Compound, Space group, System, Functional, Remark, Result
Ag5B4, I4/m, -, ML-PBEsol, -, total density of states (TDOS) at E_F 0.233 per eV per atom
orthorhombic Sr₂Mn₂O₅ (strontium manganese oxide), "Pbam, #55", -, ML-r2SCAN+U, -, "constant-volume specific heat (Cv, 298 K) 0.499 kJ/(kg K)"
rhombohedral Rb₃Sc₃USe₈ (rubidium scandium uranium selenide), "R-3m, #166", -, ML-r2SCAN+rVV10 shifted to the HSE06 gap, -, long-wavelength birefringence 0.195
hexagonal Zr₃CoNiInAl₃, "P-6, #174", -, ML-r2SCAN, -, total density of states (TDOS) at E_F 0.357 per eV per atom
triclinic Ba₂Sr₄SiTe₅S₃, "P-1, #2", -, ML-r2SCAN+rVV10, -, vibrational free energy F_vib at T = 298 K -48 meV atom⁻¹
rhombohedral intermetallic Mg₁₄MnCo₆Sn₃, "R3, #146", -, ML-r2SCAN, -, ρ_0λ along the best axis 33.3 ×10⁻¹⁶ Ω m²
SrIn6Sn2, C2/m, -, ML-r2SCAN, -, density of states at the Fermi energy 0.420 per eV per atom
CaMg8Ru4, I4/mmm, -, ML-r2SCAN, -, average interband ε₂ between 800 and 2500 nm 28.2
tetragonal intermetallic Ca₃MgGa₂, "P4/mmm, #123", -, ML-r2SCAN, -, optical reflectivity R at 450 nm 58.9 %
monoclinic C₄H₈Br₂ZnN₈, "P2₁/c, #14", -, ML-r2SCAN+rVV10 shifted to the HSE06 gap, -, direct absorption edge (α = 10 μm⁻¹) 6.01 eV
monoclinic Ba₂SrWO₆ (barium strontium tungsten oxide), "C2/m, #12", "substitutional Y on the Ba site, under the most favorable growth conditions for the defect", ML-r2SCAN with HSE06 band edges, further charges may be stable, "E_f(q = +1, E_F = E_VBM) -2.23 eV"
monoclinic Se₁₇H₁₆HgO₂Te₂, "P2₁, #4", -, ML-r2SCAN+rVV10 shifted to the HSE06 gap, -, estimated E_onset − E_g 0.110 eV